# Estimates from a network trained on simulations for possibly hypothetical materials

C16H6O10V2 (P212121) by ML-r2SCAN+rVV10, without spin-orbit coupling, averaged at 300 K, over all directions => average hole effective mass 7.3 m_e
amorphous Si-Al-O-N (cation ratio Si:Al = 77:23, N/(N+O) = 0.13) by ML-r2SCAN+rVV10 (remark: a learned potential made the glass) => dens. 2.48 g/cc
VNi₄Zr₃ (P4/mmm) by ML-r2SCAN meta-GGA => E_form -0.29 eV atom⁻¹
γ-AgI(111)B deposited on trigonal SrMg₂Bi₂(0001) by ML-r2SCAN+rVV10 with HSE06 band edges => band offset VBM(AgI) − VBM(SrMg₂Bi₂) -1.79 eV
Y₅Ta₂In₆Ge₄ (P4mm) by ML-r2SCAN meta-GGA => E_form -0.56 eV atom⁻¹
omega-Hf, isolated Ba solute atom by ML-r2SCAN meta-GGA => enthalpy of solution from the pure element 3.09 eV
Fe₃Pt in contact with Si(110) by ML-r2SCAN meta-GGA => specific interface energy γ_i 1.07 J/m2
LaOBr (P4/nmm), (0 0 1) facet by ML-r2SCAN+rVV10 => ionization energy 7.50 eV
CsReCl₄ (Ama2) by ML-r2SCAN and r2SCAN+rVV10 => ε_∞ 3.45
Hg₂RuO₄ (Fddd), Ru interstitial by ML-r2SCAN+rVV10 with HSE06 band edges (remark: further charges may be stable) => transition level ε(1+/0) measured from the VBM 1.36 eV
Ta₁₁ReB₂₄ (R3̄m), (011̄2) facet by ML-r2SCAN meta-GGA => work function φ 4.38 eV
amorphous SiO2/HfO2 with an oxide layer of 75% Pr and 25% Li by ML-r2SCAN meta-GGA (remark: a learned potential made the glass; this method failed a lab check; the HfO2 is largely crystalline) => ΔV_T -0.718 V
MgCr₂O₂(PO₄)₂ (P1̄) by ML-r2SCAN+U => effective hole mass 2.46 m_e
Be₂AgO(BO₃) (P2₁/c) by ML-HSE06 hybrid DFT => ε_∞ 3.17
KNaZn₂Si₄O₁₀F₂ (C2/m) by ML-r2SCAN meta-GGA => ε_∞ 2.38
amorphous AlHfYOx (Al:Hf:Y = 47:34:19) by ML-r2SCAN+rVV10 (remark: a learned potential made the glass) => E 141 GPa